formula, theory, remark, mass density ρ_m [g/cm^3]
glassy Ga10Sb15Se75 (at.%), ML-r²SCAN+rVV10, a learned potential made the glass, 4.8
glassy (Ta2O5)0.361(BaO)0.449(TeO2)0.19, ML-r²SCAN+rVV10, a learned potential made the glass, 6.6
a-Co70Nb19Si11 (at.%), ML-r2SCAN meta-GGA, a learned potential made the glass, 8.5
amorphous Sb25Sn7As68, ML-r²SCAN+rVV10, a learned potential made the glass, 5.5
glassy Ga57Zr17Se26 (at.%), ML-r²SCAN+rVV10, a learned potential made the glass, 5.7
glassy Ge18Te73S9 (at.%), ML-r²SCAN+rVV10, a learned potential made the glass, 5.2
amorphous Ge22Sb30As10Se38, ML-r²SCAN+rVV10, a learned potential made the glass, 5.2
amorphous Al58Mo32Si10 oxynitride with 34% N, ML-r²SCAN+rVV10, a learned potential made the glass, 4.2
glassy (SnO2)0.71(ZrO2)0.23(ZnO)0.06, ML-r²SCAN+rVV10, a learned potential made the glass, 6.3
amorphous Ti38W33La29 oxide, ML-r²SCAN+rVV10, a learned potential made the glass, 5.7
glassy In41Ba14P10Se35 (at.%), ML-r²SCAN+rVV10, a learned potential made the glass, 5.5
glassy Ga21La6Se73 (at.%), ML-r²SCAN+rVV10, a learned potential made the glass, 4.7
glassy Si0.57La0.34Mg0.09O0.87N0.58, ML-r²SCAN+rVV10, a learned potential made the glass, 4.4
amorphous Ge46S45Ca9, ML-r²SCAN+rVV10, a learned potential made the glass, 3.6
amorphous In79B21 oxynitride with 68% N, ML-r²SCAN+rVV10, a learned potential made the glass, 6.2
"glassy GeO2–Ga2O3–SnO2 (88.4 mol% GeO2, 5.3 mol% Ga2O3, 6.3 mol% SnO2)", ML-r²SCAN+rVV10, a learned potential made the glass, 3.9
glassy (CaO)0.503(SiO2)0.354(B2O3)0.143, ML-r²SCAN+rVV10, a learned potential made the glass, 2.7
amorphous Hf85Al15 oxynitride with 34% N, ML-r²SCAN+rVV10, a learned potential made the glass, 9.2
glassy (La2O3)0.471(SiO2)0.412(TiO2)0.118, ML-r²SCAN+rVV10, a learned potential made the glass, 5.3
glassy (ZrO2)0.62(WO3)0.25(TiO2)0.13, ML-r²SCAN+rVV10, a learned potential made the glass, 5.6
glassy As58Se42 (at.%), ML-r²SCAN+rVV10, a learned potential made the glass, 4.5
amorphous B65Hf20Pd15 oxide, ML-r²SCAN+rVV10, a learned potential made the glass, 4.4
glassy (Ta2O5)0.598(Nb2O5)0.111(SiO2)0.188(SrO)0.103, ML-r²SCAN+rVV10, a learned potential made the glass, 6.4
amorphous Mo63Fe24Cr13, ML-r2SCAN meta-GGA, a learned potential made the glass, 9.2